Surrogate-model predictions

* Ti8C5(0001)/cesium hydride (100) interface: estimated r²SCAN+rVV10 (remark: this method failed a lab check: work of separation) work of separation W_sep 1.41 J/m^2
* titanium nitride (001)–strontium fluoride (111) (fluorite structure) interface: estimated r²SCAN+rVV10 (remark: this method failed a lab check: a work of adhesion's change between two substrates) work of separation W_sep 0.53 J/m^2
* Sr(001) on BaO(110) (rock salt structure): estimated r²SCAN+rVV10 (remark: this method failed a lab check: a work of adhesion's change between two substrates) work of separation W_sep 0.95 J/m^2
* bismuth oxyfluoride (001)/rhombohedral lanthanum aluminate (10-14) interface: estimated r²SCAN+rVV10 work of separation W_sep 0.93 J/m^2
* SrMg(100)/silicon(110) interface: estimated r²SCAN+rVV10 (remark: this method failed a lab check: work of separation) work of separation W_sep 2.32 J/m^2
* P63/mmc PtSn(10-10) on R-3m RbSmO2(10-11): estimated r²SCAN+rVV10 (remark: this method failed a lab check: work of separation) work of separation W_sep 0.9 J/m^2
* strontium(0001)/platinum diselenide (0001) interface: estimated r²SCAN+rVV10 work of separation W_sep 1.37 J/m^2
* Pa-3 MgTe2(100) on I4/mcm KInTe2(110): estimated r²SCAN+rVV10 work of separation W_sep 0.33 J/m^2
* tantalum(110)/bismuth silicon oxide (110) interface: estimated r²SCAN+rVV10 (remark: this method failed a lab check: work of separation) work of separation W_sep 3.72 J/m^2
* lithium(110)–tungsten disilicide (101) (molybdenum disilicide structure) interface: estimated r²SCAN+rVV10 (remark: this method has passed no lab check, and failed one on pairs that react) work of separation W_sep 2.28 J/m^2
* gallium fluoride (01-12)/AlGaN2(010) [wurtzite (10-10)] interface: estimated r²SCAN+rVV10 work of separation W_sep 1.15 J/m^2
* calcium iodide (0001)/Ag5SbS4(010) interface: estimated r²SCAN+rVV10 work of separation W_sep 0.18 J/m^2